compound	symmetry	system	theory	remark	result
Ti4O	Cmce	(010) slab	ML-DFT-r2SCAN	-	WF 3.71 eV
Ba3Ca3Sc6Co2Rh6O30	Pmmn	-	ML-r²SCAN+U	-	formation energy from the elements -2.45 eV/atom
Fr3BiSb2O6	P2	-	ML-DFT-r2SCAN	-	electron effective mass m* 0.92 m₀
Zr3GeO8 (101) (I-42m) grown on beryllium selenide (100) (F-43m)	-	-	ML-r²SCAN+rVV10	this method failed a lab check	work per unit area to separate the interface into two free surfaces 1.91 J/m^2
amorphous Se79La21 oxide	-	-	ML-DFT-r2SCAN	a learned potential made the glass	form. energy -1.88 eV/atom
Hf(AsO4)F	C2/m	-	ML-DFT-r2SCAN	-	electron effective mass m* 1.06 m₀
Y2PtO3	Cmc21	-	ML-r²SCAN+U	-	estimated electronic band gap 0.50 eV
ScTe2Se in bilayer form	-	-	ML-r²SCAN+rVV10	this method failed a lab check	energy per unit area required to separate the layers 0.388 J/m^2
P63/mmc Dy(0001) on F-43m ScNiSb(110)	-	-	ML-r²SCAN+rVV10	this method failed a lab check	work per unit area to separate the interface into two free surfaces 2.46 J/m^2
Mo3Ga2N	P4132	neutral N vacancy, N-rich	ML-DFT-r2SCAN	-	formation energy E_f 0.84 eV
Zn3Ta on amorphous HfO2	-	-	ML-DFT-r2SCAN	a learned potential made the glass; this method failed a lab check	Φm,eff 3.79 eV
Si0.09375Ge0.90625/Si0.4375Ge0.46875Sn0.09375 on Si0.5Ge0.5(110)	-	-	ML-HSE06 with spin–orbit coupling	this method failed a lab check	barrier height for electrons going from the first layer to the second layer -0.22 eV
Sr4Ti2Zn3Ni2Pt2	P-1	-	ML-DFT-r2SCAN	-	formation energy from the elements -0.42 eV/atom
lead (110)/1L-PbI2 contact	-	-	ML-r²SCAN+rVV10 with HSE06 band edges	this method failed a lab check	electron Schottky barrier -0.28 eV
Sr4N2Br5	Immm	-	ML-r²SCAN+rVV10	-	electron effective mass m* 5.3 m₀
a-Y0.7Si0.3O1.41N0.16/4H-SiC interface	-	-	ML-r²SCAN with hybrid band edges	a learned potential made the glass; this method failed a lab check	electron barrier height 0.93 eV
Mn3H2F8	C2/m	-	ML-r²SCAN+U	-	electron effective mass m* 0.62 m₀
AgInSnTe4	I-4	-	ML-DFT-r2SCAN	-	static dielectric constant κ 13.4
Ag7As	Fm-3m	-	ML-DFT-r2SCAN	-	bare plasma frequency ωpl 5.39 eV
melt-quenched amorphous Nb-Ti-Si-O (cation ratio Nb:Ti:Si = 78:11:11)	-	-	ML-r²SCAN+rVV10	a learned potential made the glass	elastic modulus 68 GPa
LaHf3Pt	P21/m	-	ML-DFT-r2SCAN	-	formation energy from the elements -0.44 eV/atom
melt-quenched amorphous Se-Sb-Ge (28 at.% Sb and 22 at.% Ge, balance Se)	-	-	ML-r²SCAN+rVV10	a learned potential made the glass	elastic modulus 23.5 GPa
Cr2O	P-31m	neutral O vacancy, oxygen-rich environment	ML-DFT-r2SCAN	-	formation energy E_f 4.27 eV
crystalline MoRu/a-HfO2 stack	-	-	ML-DFT-r2SCAN	a learned potential made the glass	unrelaxed interfacial separation energy per unit area 2.56 J/m^2